A fitted model's guesses for known or invented materials

Calculations on ScFe2GaAu (I4mm, no. 107) with ML-r2SCAN yield a bulk/shear modulus ratio of 3.70.

Calculations on LaCu3Mn4Ra12 (P2/m) with ML-r²SCAN+U yield a bulk/shear modulus ratio of 1.86.

Calculations on MnGeO3 (C2/c, no. 15) with ML-r²SCAN+U yield a bulk/shear modulus ratio of 2.26.

With ML-r2SCAN, we obtain for TiTcB3 (Cmcm, no. 63) a bulk/shear modulus ratio of 1.33.

Calculations on PdAl4Ga (I41/amd, no. 141) with ML-r2SCAN yield a bulk/shear modulus ratio of 1.93.

Calculations on Sr8Li7Al7AgPd16Rh (I-4m2) with ML-r2SCAN yield a bulk/shear modulus ratio of 2.65.

Calculations on Ca3In2O4Se2 (I4/mmm) with ML-r2SCAN yield a bulk/shear modulus ratio of 2.15.

With ML-r2SCAN, we obtain for ScNiC (P42/mmc) a bulk/shear modulus ratio of 2.12.

With ML-r2SCAN, we obtain for Zn2Sn5PtRh (Pmmm) a bulk/shear modulus ratio of 2.98.

Calculations on Pd5GaSn (P4/mmm, no. 123) with ML-r2SCAN yield a bulk/shear modulus ratio of 3.09.

With ML-r2SCAN, we obtain for Y3Mg2Cu5Ni5Se5 (P1, no. 1) a bulk/shear modulus ratio of 2.47.

With ML-r2SCAN, we obtain for BaZr5Ru6 (Immm, no. 71) a bulk/shear modulus ratio of 2.19.

With ML-r2SCAN, we obtain for Zn2Mn (P-3m1, no. 164) a bulk/shear modulus ratio of 2.06.

With ML-r2SCAN, we obtain for YAl9Co5Si6Ir6 (I4mm, no. 107) a bulk/shear modulus ratio of 1.83.

With ML-r2SCAN, we obtain for Re2NiP (P21/m, no. 11) a bulk/shear modulus ratio of 2.22.

With ML-r2SCAN, we obtain for Hf3V3Cr2As (P1, no. 1) a bulk/shear modulus ratio of 1.86.

With ML-r2SCAN, we obtain for NaSrAs3O9 (P-3m1) a bulk/shear modulus ratio of 1.98.

With ML-r2SCAN, we obtain for PuRuSi4 (Pbam, no. 55) a bulk/shear modulus ratio of 1.38.

With ML-r2SCAN, we obtain for Pd2Ge (I4/mmm, no. 139) a bulk/shear modulus ratio of 3.99.

With ML-r²SCAN+U, we obtain for Ni2ScO6 (P-31m) a bulk/shear modulus ratio of 2.24.

Calculations on SmHf13 (Fm-3c) with ML-r2SCAN yield a bulk/shear modulus ratio of 2.01.

Calculations on Ba2Ra3La10Zn5O25 (Cmcm, no. 63) with ML-r2SCAN yield a bulk/shear modulus ratio of 2.22.

Calculations on Y4Mg3Au (P4/mmm) with ML-r2SCAN yield a bulk/shear modulus ratio of 1.92.

Calculations on Fe2SeS (P4mm) with ML-r²SCAN+rVV10 yield a bulk/shear modulus ratio of 1.51.

With ML-r²SCAN+rVV10, we obtain for ordered SnTe0.75S0.25 (Cmmm, no. 65) a bulk/shear modulus ratio of 1.60.

Calculations on Mg4Zn3Sb2O12 (C2/c) with ML-r2SCAN yield a bulk/shear modulus ratio of 2.09.

With ML-r²SCAN+rVV10, we obtain for Pr2SbTe2Se2S (P63mc, no. 186) a bulk/shear modulus ratio of 2.23.

Calculations on Nb9CrFeO8 (P4mm, no. 99) with ML-r2SCAN yield a bulk/shear modulus ratio of 2.05.

Calculations on Zn3CoPt2In3 (P-62m, no. 189) with ML-r2SCAN yield a bulk/shear modulus ratio of 3.25.

Calculations on Y3Cu2SiNiGe2 (P63/mmc, no. 194) with ML-r2SCAN yield a bulk/shear modulus ratio of 1.76.

With ML-r2SCAN, we obtain for Sr2Ni5B4 (Pmm2, no. 25) a bulk/shear modulus ratio of 1.92.

Calculations on Gd6SiSb2 (P-62m, no. 189) with ML-r2SCAN yield a bulk/shear modulus ratio of 1.77.